Estimated by a model fitted to DFT

- monoclinic HfO2 (space group P21/c), Al on Hf's site next to interstitial O: estimated DFT-HSE06 (remark: shallow levels aren't counted) (+/0) donor level above the valence band 1.38 eV
- monoclinic ZrO2 (space group #14), Cr in an interstitial position complexed with a Ca substitutional on Zr (Cr(i)–Ca(Zr)): ML-DFT-HSE06 (remark: shallow levels aren't counted) (3+/+) transition level above the valence band 0.58 eV